Crystal; Method; Remark; Zero-frequency dielectric constant
melt-quenched amorphous Si–As–Se (36 at.% Si, 23 at.% As and 41 at.% Se); ML-DFT (r2SCAN); a learned potential made the glass; 8.2
melt-quenched amorphous Ta–Si–Sb (51 at.% Ta, 16 at.% Si and 33 at.% Sb); ML-DFT (r2SCAN); a learned potential made the glass; 20.3
melt-quenched amorphous Zr–Se–S (40 at.% Zr, 18 at.% Se and 42 at.% S); ML-DFT (r2SCAN); a learned potential made the glass; 21.9
amorphous Ge7Si88S5; ML-DFT (r2SCAN); a learned potential made the glass; 14.5
melt-quenched amorphous HfZrAlOx (Hf:Zr:Al = 69:16:15); ML-DFT (r2SCAN); a learned potential made the glass; 18.6
melt-quenched amorphous In–Ge–S (34 at.% In, 30 at.% Ge and 36 at.% S); ML-DFT (r2SCAN); a learned potential made the glass; 26.0
melt-quenched amorphous Sc–Te–Se (25 at.% Sc, 34 at.% Te and 41 at.% Se); ML-DFT (r2SCAN); a learned potential made the glass; 23.1
melt-quenched amorphous Mg-B-O-N (cation ratio Mg:B = 52:48, N/(N+O) = 0.45); ML-DFT (r2SCAN); a learned potential made the glass; 8.3
melt-quenched amorphous barium oxide; ML-DFT (r2SCAN); a learned potential made the glass; 17.9
melt-quenched amorphous BNaTiOx (B:Na:Ti = 57:30:13); ML-DFT (r2SCAN); a learned potential made the glass; 6.63
amorphous Ba60Te40 oxide; ML-DFT (r2SCAN); a learned potential made the glass; 13.3
melt-quenched amorphous silicon tellurium oxide (Te/(Si+Te) = 0.36); ML-DFT (r2SCAN); a learned potential made the glass; 7.8
melt-quenched amorphous Si-Zr-B-O-N (cation ratio Si:Zr:B = 65:21:14, N/(N+O) = 0.05); ML-DFT (r2SCAN); a learned potential made the glass; 6.01
melt-quenched amorphous Zr–As (23 at.% Zr and 77 at.% As); ML-DFT (r2SCAN); a learned potential made the glass; 19.9
melt-quenched amorphous Ga–Te–S (48 at.% Ga, 30 at.% Te and 22 at.% S); ML-DFT (r2SCAN); a learned potential made the glass; 14.7
amorphous Si67Hf16La13Ti4 oxide; ML-DFT (r2SCAN); a learned potential made the glass; 7.9
melt-quenched amorphous TaSiAlOx (Ta:Si:Al = 73:22:5); ML-DFT (r2SCAN); a learned potential made the glass; 13.0
amorphous Ta63Cu37 oxide; ML-DFT (r2SCAN); a learned potential made the glass; 18.2
amorphous B77P18Si5 oxide; ML-DFT (r2SCAN); a learned potential made the glass; 3.88
melt-quenched amorphous SiGeAlZnOx (Si:Ge:Al:Zn = 65:15:15:5); ML-DFT (r2SCAN); a learned potential made the glass; 4.71
amorphous Ge26Se63Te11; ML-DFT (r2SCAN); a learned potential made the glass; 9.2
melt-quenched amorphous Fe–Zr–N–H (23 at.% Fe, 14 at.% Zr, 22 at.% N and 41 at.% H, density 2.170 g/cm³); ML-DFT (r2SCAN); a learned potential made the glass; 14.8
amorphous Hf35Ti33La32 oxide; ML-DFT (r2SCAN); a learned potential made the glass; 23.0
melt-quenched amorphous Zn–Se (16 at.% Zn and 84 at.% Se); ML-DFT (r2SCAN); a learned potential made the glass; 10.2